Machine-learning estimates, not calculations

[ML-r2SCAN+rVV10] hexagonal Pm (0001) on a hexagonal ZrB₂ (101̄1) substrate: work per unit area to separate the interface into two free surfaces = 2.88 J m-2
[ML-r2SCAN+rVV10] orthorhombic VB (001) on a tetragonal BaTiO₃ (210) substrate (remark: this method failed a lab check: work of separation): work per unit area to separate the interface into two free surfaces = 2.28 J m-2
[ML-r2SCAN+rVV10] cubic ZnGa₂O₄ (111) on a monoclinic BaBiO₃ (001) substrate: work per unit area to separate the interface into two free surfaces = 2.3 J m-2
[ML-r2SCAN+rVV10] orthorhombic PtGe₂ (110) on a rhombohedral Bi₂Te₂S (0001) substrate (remark: this method failed a lab check: work of separation): work per unit area to separate the interface into two free surfaces = 0.33 J m-2
[ML-r2SCAN+rVV10] cubic Pt (110) on an orthorhombic SnWO₄ (010) substrate (remark: this method failed a lab check: work of separation): work per unit area to separate the interface into two free surfaces = 1.38 J m-2
[ML-r2SCAN+rVV10] Pm-3m SrHg(111) on Fddd TiSi2(010): work per unit area to separate the interface into two free surfaces = 1.64 J m-2
[ML-r2SCAN+rVV10] hexagonal Sc₅Ge₃ (0001) on a hexagonal Ti₂InN (0001) substrate: work per unit area to separate the interface into two free surfaces = 3.44 J m-2
[ML-r2SCAN+rVV10] trigonal BaZnO₂ (011̄2) on a tetragonal Cu₂CdGeTe₄ (001) substrate: work per unit area to separate the interface into two free surfaces = 0.91 J m-2
[ML-r2SCAN+rVV10] monoclinic TaSe₃ (001) on an orthorhombic ScGe (010) substrate: work per unit area to separate the interface into two free surfaces = 1.39 J m-2
[ML-r2SCAN+rVV10] cubic Ag₂O (110) on a tetragonal K₂PdCl₄ (001) substrate: work per unit area to separate the interface into two free surfaces = 0.84 J m-2
[ML-r2SCAN+rVV10] orthorhombic TiGe₂ (111) on a cubic TmAu (100) substrate: work per unit area to separate the interface into two free surfaces = 2.78 J m-2
[ML-r2SCAN+rVV10] orthorhombic PtGe₂ (101) on a cubic ScPd₃ (100) substrate: work per unit area to separate the interface into two free surfaces = 3.05 J m-2
[ML-r2SCAN+rVV10] cubic ZrW₂ (110) on a tetragonal Pd₄S (100) substrate: work per unit area to separate the interface into two free surfaces = 4.92 J m-2
[ML-r2SCAN+rVV10] Ama2 Sr2SnS4(100) on P42/nmc HfO2(001): work per unit area to separate the interface into two free surfaces = 0.59 J m-2
[ML-r2SCAN+rVV10] tetragonal Ir₃Si (101) on a trigonal IrGe₄ (0001) substrate: work per unit area to separate the interface into two free surfaces = 3.49 J m-2
[ML-r2SCAN+rVV10] orthorhombic RuAs₂ (010) on an orthorhombic BiInO₃ (010) substrate: work per unit area to separate the interface into two free surfaces = 1.06 J m-2
[ML-r2SCAN+rVV10] hexagonal Ti₂GaN (0001) on an orthorhombic Ca₂Sn (001) substrate (remark: this method failed a lab check: work of separation): work per unit area to separate the interface into two free surfaces = 2.09 J m-2
[ML-r2SCAN+rVV10] cubic Xe (111) on a rhombohedral Sb₂Te₂Se (0001) substrate: work per unit area to separate the interface into two free surfaces = 0.19 J m-2
[ML-r2SCAN+rVV10] Ta(110) on W5Si3(101) (W5Si3 structure) (remark: this method has passed no lab check, and failed one on pairs that react): reversible work per unit area to separate the interface into two free surfaces = 4.75 J m-2
[ML-r2SCAN+rVV10] cubic TiW (100) [bcc (100)] on a cubic Rh (100) substrate: work per unit area to separate the interface into two free surfaces = 5.69 J m-2
[ML-r2SCAN+rVV10] Cmcm Fe3Al2Si4(021) on R-3m KLaO2(10-14) (remark: this method failed a lab check: work of separation): work per unit area to separate the interface into two free surfaces = 1.3 J m-2
[ML-r2SCAN+rVV10] cubic LaRh₂ (100) on a tetragonal Pt₂Si (100) substrate: work per unit area to separate the interface into two free surfaces = 3.08 J m-2
[ML-r2SCAN+rVV10] AgMg(110) on V-ended SrVO3(001) (cubic perovskite structure) (remark: this method has passed no lab check, and failed one on pairs that react): reversible work per unit area to separate the interface into two free surfaces = 1.34 J m-2
[ML-r2SCAN+rVV10] hexagonal LiPd (101̄1) on a tetragonal PtS (110) substrate (remark: this method failed a lab check: work of separation): work per unit area to separate the interface into two free surfaces = 2.32 J m-2
[ML-r2SCAN+rVV10] cubic V (110) on a hexagonal NiAs (101̄1) substrate: work per unit area to separate the interface into two free surfaces = 4.1 J m-2
[ML-r2SCAN+rVV10] rhombohedral BiAlO₃ (112̄0) on a cubic LuNiSb (110) substrate: work per unit area to separate the interface into two free surfaces = 2.02 J m-2
[ML-r2SCAN+rVV10] tetragonal Zr₂Ni (110) on a cubic Li₃Sb (111) substrate (remark: this method failed a lab check: work of separation): work per unit area to separate the interface into two free surfaces = 1.53 J m-2
[ML-r2SCAN+rVV10] tetragonal Ti₃Ge (101) on a hexagonal V₂AlC (0001) substrate: work per unit area to separate the interface into two free surfaces = 4.36 J m-2
[ML-r2SCAN+rVV10] Fm-3m BaTe(100) on I-42d SiO2(001): work per unit area to separate the interface into two free surfaces = 1.64 J m-2
[ML-r2SCAN+rVV10] orthorhombic Cu₃Ge (100) on an orthorhombic V₂C (010) substrate: work per unit area to separate the interface into two free surfaces = 3.53 J m-2
[ML-r2SCAN+rVV10] P63/mmc RhTe(10-10) on Fm-3m Ca(100): work per unit area to separate the interface into two free surfaces = 2.28 J m-2
[ML-r2SCAN+rVV10] hexagonal FeSn (101̄0) on an orthorhombic PtGe (101) substrate: work per unit area to separate the interface into two free surfaces = 1.9 J m-2